Surrogate-model predictions

{"formula": "4H-SiC", "case": "substitutional In on the Si sublattice diffusing with a Si vacancy [-1]", "xc": "ML-r2SCAN", "migration energy [eV]": 4.89}
{"formula": "GaP", "sg": "F-43m", "case": "migration of interstitial Ru, zinc-blende, charge 0", "xc": "ML-predicted HSE06", "migration barrier [eV]": 0.97}
{"formula": "ZnS", "sg": "F-43m", "case": "Ta_int(+3), zinc-blende", "xc": "ML-predicted r2SCAN", "energy barrier for diffusion (excluding formation) [eV]": 1.3}
{"formula": "ZnTe", "sg": "F-43m", "case": "Zn-site Mn with an adjacent Zn vacancy in charge state -1, zinc-blende", "xc": "estimated HSE06", "long-range migration barrier [eV]": 1.32}
{"formula": "GeO2", "sg": "P42/mnm", "case": "interstitial Ca [+2], rutile", "xc": "ML-predicted HSE06", "migration barrier [eV]": 0.43}
{"formula": "HfSiO4", "sg": "I41/amd", "case": "Mn migration by the interstitial mechanism, zircon-type, charge +4", "xc": "surrogate HSE06", "kinetic barrier to long-range diffusion [eV]": 0.8}
{"formula": "rhombohedral YOF", "case": "Pd on interstitial sites carrying total charge +2", "xc": "ML-predicted r2SCAN", "migration barrier [eV]": 2.05}
{"formula": "TiO2", "sg": "P42/mnm", "case": "Y_Ti bound to a nearest-neighbour Ti vacancy with charge -5, rutile", "xc": "estimated HSE06", "migration energy [eV]": 2.01}